Approximate values: calculated results with some random noise added.

Note that the approximate r2SCAN partition energy E_part (in Al0.5Ga0.5As − in GaAs) for B incorporated on Al or Ga sites at the Al0.5Ga0.5As/GaAs(001) heterojunction interface (1.56·10¹⁴ at./cm²) is 0.0 eV.
With exchange and correlation described by approximate HSE06, the impurity energy in bulk germanium relative to bulk silicon for interstitial sodium at the interface of germanium grown on (111)-oriented silicon (1.95·10¹⁴ at./cm²) is about -0.1 eV.
The approximate HSE06 prediction for the transfer energy from bulk Si to bulk Si0.75Ge0.25 of Be in place of Ge or Si at the interface of Si0.75Ge0.25 on Si(001) (1.69×10¹⁴ per cm²) (remark: the alloy is an ordered stand-in) is -0.32 eV.
For the partition energy E_part (in In0.25Ga0.75As − in GaAs) for Mn incorporated on Ga or In sites at the In0.25Ga0.75As/GaAs(001) heterojunction interface (1.56·10¹⁴ at./cm²), the approximate HSE06 value is about -0.27 eV.
As for interstitial Cu at the In0.5Ga0.5P/GaAs(001) interface (1.56·10¹⁴ at./cm²), the partition energy E_part (in In0.5Ga0.5P − in GaAs) with approximate r2SCAN comes out at -0.24 eV.
Our approximate r2SCAN estimate of the impurity energy in bulk germanium relative to bulk silicon for H as an interstitial at the interface of Ge on Si(110) (1.59×10¹⁴ per cm²) is 0.15 eV.
Applied to Be in place of Al or Ga at the interface of Al0.5Ga0.5As on GaAs(001) (1.56×10¹⁴ per cm²), approximate HSE06 gives the partition energy E_part (in Al0.5Ga0.5As − in GaAs) as 0.2 eV.
